Surrogate-model predictions

Q: What does estimated HSE06 give for one Ge atom in place of a host Zr atom next to Si on the Zr sublattice in monoclinic ZrO2 (remark: shallow levels aren't counted)?
A: The transition level above valence band (+1/0) is 0.81 eV.

Task: estimate the ML-HSE06 result for a nearest-neighbor pair of In at a Ce site and Al at a Ce site in fluorite CeO2.
Answer: binding energy of the pair in charge state +2 0.98 eV

Q: What does surrogate HSE06 give for the Ge_C-V_C complex in 4H-SiC (remark: shallow levels aren't counted)?
A: The ε(-1/-2) − E_V is 2.73 eV.

Task: estimate the ML-predicted HSE06 result for Mn at an interstitial site directly beside C at an interstitial site in wurtzite GaN.
Answer: fixed-charge binding energy for C_i(+1) + Mn_i(+1) → C_i–Mn_i(+2) 1.12 eV

Q: What does surrogate HSE06 give for one Sn atom in place of a host Hf atom paired with substitutional C on the Hf site at nearest-neighbour distance in monoclinic HfO2 (P21/c) (remark: shallow levels aren't counted)?
A: The thermodynamic charge transition level (0/-2) from the valence band is 4.05 eV.

Task: estimate the ML-predicted HSE06 result for the In_Zr-N_O complex in HfZrO4 (Pc) (an ordered alloy).
Answer: binding energy of the complex formed via In_Zr(-1) + N_O(+1) → In_Zr–N_O(0) 0.47 eV

Task: estimate the estimated HSE06 result for Mo on Ga's site next to interstitial Fe in GaSb-I.
Answer: association energy for Mo_Ga(0) + Fe_i(0) → Mo_Ga–Fe_i(0) 0.29 eV

Q: What does ML-HSE06 give for the first-neighbour pair formed by the Sb-on-Si substitution and the Ag-on-Si substitution in silicon (remark: shallow levels aren't counted)?
A: The 0/-1 ionization level above the VBM is 0.79 eV.

Q: What does estimated HSE06 give for Mg on Al's site next to interstitial Na in theta-Al2O3 (C2/m)?
A: The binding energy (positive if they attract) (Mg_Al(0) + Na_i(+1) → Mg_Al–Na_i(+1)) is 0.33 eV.

Task: estimate the ML-predicted HSE06 result for a single Y atom replacing In adjacent to substitutional Sr on the Ga site in crystalline InGaZnO4, with Ga and Zn ordered in rows.
Answer: stabilization energy of the pair in Sr_Ga(0) + Y_In(0) → Sr_Ga–Y_In(0) 0.06 eV

Q: What does surrogate HSE06 give for a single H interstitial directly beside W occupying one Ti site in rutile TiO2 (remark: shallow levels aren't counted)?
A: The 0/-1 level, VBM-referenced is 3.26 eV.

Q: What does surrogate r2SCAN give for mobile interstitial In in the +3 charge state in β-Si3N4?
A: The diffusion barrier is 0.13 eV.

Q: What does ML-HSE06 give for a vacancy left by a missing In atom and Ga on the In sublattice on neighbouring sites in bixbyite In2O3 (Ia-3) (remark: shallow levels aren't counted)?
A: The transition level above valence band (+2/+1) is 0.55 eV.

Q: What does ML-r2SCAN give for Hf migration by the vacancy mechanism in Mo (Im-3m) (bcc, on Mo's site, paired with a vacancy of Mo)?
A: The migration energy is 1.55 eV.

Q: What does ML-predicted r2SCAN give for vacancy-mediated As_O (V_O partner) [-1] in SnO (tetragonal)?
A: The long-range migration barrier is 2.28 eV.

Task: estimate the ML-estimated r2SCAN result for substitutional Mo on the Sn sublattice diffusing with a Sn vacancy, q = -2 in SnO2 (rutile).
Answer: migration barrier 3.83 eV